Formula & Space group & Theory & Lightness (L*) \\
\hline
TiAu2Mn3 intermetallic & P4/mmm, No. 123 & ML-r2SCAN meta-GGA & 77.0 \\
strontium manganese bismuth phosphide Sr2MnBi3P & P4/nmm, No. 129 & ML-r²SCAN+rVV10 & 72.5 \\
lanthanum diphosphide & Cmmm, No. 65 & ML-r2SCAN meta-GGA & 67.4 \\
Y5Au4Al intermetallic & P4/mmm, No. 123 & ML-r2SCAN meta-GGA & 75.3 \\
ZnSi6Bi & C2/m & ML-r2SCAN meta-GGA & 71.9 \\
Sr4Ag2In & P-42m & ML-r2SCAN meta-GGA & 80.8 \\
Y8Pd2Zn intermetallic & C2/m, No. 12 & ML-r2SCAN meta-GGA & 78.9 \\
Fe5Mo4Ag intermetallic & P4/mmm, No. 123 & ML-r2SCAN meta-GGA & 81.4 \\
ScZnGa2 intermetallic & P4/nmm, No. 129 & ML-r2SCAN meta-GGA & 83.0 \\
potassium uranium zirconium sulfide K2UZrS4 & P2/m, No. 10 & ML-r2SCAN meta-GGA & 44.7 \\
Ba2Au3PtSe4 & P-4m2 & ML-r2SCAN meta-GGA & 65.5 \\
Zr2Rh3Pt3 & Pmmm & ML-r2SCAN meta-GGA & 77.8 \\
V6BiSb2Te3 & C2/m, No. 12 & ML-r²SCAN+rVV10 & 71.6 \\
La2Zr5Fe2Ge3Ir6 & Pm, No. 6 & ML-r2SCAN meta-GGA & 75.2 \\
magnesium rhodium gallium silicide Mg2Rh4Ga3Si & P-3, No. 147 & ML-r2SCAN meta-GGA & 78.4 \\
Hf4Fe3Pt & P4/mmm & ML-r2SCAN meta-GGA & 75.2 \\
titanium scandium oxide Ti3ScO & Cmcm, No. 63 & ML-r2SCAN meta-GGA & 78.9 \\
Sr2ScMn2AlP6 & Pm, No. 6 & ML-r²SCAN+rVV10 & 67.4 \\
La3AsTe2 & C2/m & ML-r²SCAN+rVV10 & 52.3 \\
AuWPt intermetallic & Cm, No. 8 & ML-r2SCAN meta-GGA & 80.2 \\
Ti2AlZn2GaIr & Pm, No. 6 & ML-r2SCAN meta-GGA & 77.2 \\
HfSm3Bi2P2 & P3m1 & ML-r2SCAN meta-GGA & 70.3 \\
Hf12Nb3Ir10Ru5 intermetallic & P2_1/c, No. 14 & ML-r2SCAN meta-GGA & 77.0 \\
MoAsSe4 & P2/m & ML-r²SCAN+rVV10 & 70.0 \\
calcium indium tin nitride Ca4InSnN2 & Amm2, No. 38 & ML-r2SCAN meta-GGA & 72.4 \\
Na3Cu2Ag6MoF24 & Pnma & ML-r2SCAN meta-GGA & 39.5 \\
VIrAl intermetallic & Cmcm, No. 63 & ML-r2SCAN meta-GGA & 77.6 \\
Ca2Ni4ZnSn3 intermetallic & P-4m2, No. 115 & ML-r2SCAN meta-GGA & 79.5 \\
SrHf3Zr12In2Au3 & P-6, No. 174 & ML-r2SCAN meta-GGA & 80.0 \\
Ca2CuSnRu2 intermetallic & R-3m, No. 166 & ML-r2SCAN meta-GGA & 80.9 \\
La5ScSb4As6 & P31m, No. 157 & ML-r²SCAN+rVV10 & 70.2 \\
ScV4Te8 & P63/mmc & ML-r2SCAN meta-GGA & 67.9 \\